Calculated results with some random noise added

compound  symmetry  case  functional  remark  result
wurtzite GaN  P63mc  B on Ga's site next to interstitial F  approximate HSE  B_Ga–F_i can rearrange into a lower defect  trap level E_t − E_v (-1/0) 1.4 eV
m-hafnia  -  complex of a strontium-for-hafnium substitution and a missing oxygen atom (Sr_{Hf}–v_{O})  approximate HSE  the host may rearrange around Sr_Hf(0)  pair binding energy (isolated defects minus complex) for neutral pair from neutral constituents 7.34 eV
monoclinic zirconium dioxide  #14  complex of hydrogen in an interstitial position and an oxygen interstitial (H_{i}–O_{i})  approximate HSE  -  pair binding energy (isolated defects minus complex) for (H_{i}-O_{i}) (q = -3) from H_{i} (q = -1) + O_{i} (q = -2) -0.4 eV
4H-silicon carbide  #186  complex of an arsenic-for-silicon substitution and a magnesium-for-silicon substitution (As_{Si}–Mg_{Si})  approximate HSE  -  pair binding energy (isolated defects minus complex) for (As_{Si}-Mg_{Si}) (q = +1) from As_{Si} (q = +1) + Mg_{Si} (q = 0) 0.05 eV